A fitted model's guesses for known or invented materials (not simulated directly):

| formula | space group | system | functional | remark | result |
|---|---|---|---|---|---|
| TbUO<sub>4</sub> (terbium uranium oxide) | No. 166 | - | ML-HSE06 | 4f levels left out | predicted band gap 2.67 eV |
| LaIr2 on ZnS(001) | - | - | ML-r2SCAN with HSE06 band edges | this method failed a lab check | electron barrier 0.87 eV |
| Fe (110)/Na<sub>2</sub>O (110) interface | - | - | ML-r2SCAN+rVV10 with HSE06 band edges | - | electron barrier 0.28 eV |
| Tl2TaCl6 | Fm-3m | - | ML-r2SCAN+rVV10 and HSE06 | - | static dielectric constant 12.2 |
| NiGa<sub>2</sub>(P<sub>2</sub>O<sub>7</sub>)<sub>2</sub> | No. 2 | - | ML-r2SCAN | - | static dielectric constant 7.0 |
| Li<sub>3</sub>VS<sub>4</sub> (lithium vanadium sulfide) | No. 121 | - | ML-r2SCAN | - | shear modulus 11.8 GPa |
| hexagonal MoP (10-10)/tetragonal CaGeN<sub>2</sub> (001) interface | - | - | ML-r2SCAN+rVV10 with HSE06 band edges | this method failed a lab check | electron barrier 1.97 eV |
| Ge/GaSb<sub>0.8125</sub>As<sub>0.1875</sub> heterojunction grown on Si<sub>0.9375</sub>Ge<sub>0.0625</sub>(001) | - | - | ML-HSE06 + spin-orbit coupling | this method failed a lab check | electron barrier from the first layer into the second -0.06 eV |
| MnPdGe (manganese palladium germanide) | No. 46 | (112)-oriented surface | ML-r2SCAN | - | surface energy 1.10 J/m² |
| Nb<sub>6</sub>RuZn intermetallic | No. 200 | (221)-oriented surface | ML-r2SCAN | - | adsorption energy of O by r2SCAN -2.83 eV |
| orthorhombic LaGaO<sub>3</sub> (110) on top of tetragonal Ca<sub>4</sub>P<sub>2</sub>O (001) | - | - | ML-r2SCAN+rVV10 with HSE06 band edges | - | valence offset (film less substrate) -3.43 eV |
| non-crystalline As<sub>0.6</sub>Se<sub>0.22</sub>Ge<sub>0.18</sub> | - | - | ML-r2SCAN with HSE06's shift | a learned potential made the glass; this method failed a lab check | predicted Tauc gap 0.91 eV |
| cubic Ta (110)/cubic ZnS (111)A | - | - | ML-r2SCAN+rVV10 | this method failed a lab check | work of separation 2.50 J/m² |
| (001)-oriented KAsS<sub>3</sub> surface | No. 62 | from the bulk band edges | ML-HSE06 | - | ionization energy 5.95 eV |
| Y2V2SnS2F11 | C2/c | - | ML-r2SCAN | - | hole mass 12.2 m_e |
| LiTl<sub>3</sub>Mo<sub>2</sub>O<sub>8</sub> (lithium thallium molybdenum oxide) | No. 186 | (10-10)-oriented surface | ML-r2SCAN | - | ionization energy 6.29 eV |
| SrPt<sub>2</sub>S<sub>3</sub> (strontium platinum sulfide) | No. 92 | - | ML-r2SCAN | - | shear modulus 16.4 GPa |
| BiAlO<sub>3</sub> (bismuth aluminum oxide) | No. 33 | Sn<sub>Al</sub> defect, in the growth that favours it most | ML-r2SCAN with HSE06 band edges | further charges may be stable | formation energy with Fermi level in mid gap 0.47 eV |
| amorphous Al44Ge43La13 oxide | - | - | ML-r2SCAN | a learned potential made the glass | predicted gap with tail states 3.82 eV |
| Ca<sub>2</sub>BAsN<sub>4</sub> | No. 82 | - | ML-r2SCAN | - | electronic permittivity by r2SCAN 5.00 |
| Rh<sub>2</sub>Si–AlN (000-1) interface | - | - | ML-r2SCAN | - | interface energy 2.20 J/m² |
| 1L arsenene supported on TiTe<sub>2</sub> | - | - | ML-r2SCAN+rVV10 | - | unrelaxed work of separation 0.25 J/m² |
| Al<sub>0.375</sub>Ga<sub>0.625</sub>As<sub>0.1875</sub>Sb<sub>0.8125</sub>/Al<sub>0.1875</sub>In<sub>0.8125</sub>P heterojunction grown on InAs(001) | - | - | ML-HSE06 + spin-orbit coupling | this method failed a lab check | hole barrier from the first layer into the second 0.67 eV |
| (010)-oriented BeMgSi<sub>2</sub>As<sub>4</sub> surface | No. 7 | - | an ML model of the study of adsorption in HSE06+D4 (starting from r2SCAN+rVV10's structures) | - | adsorption energy of O by HSE06+D4 -0.34 eV |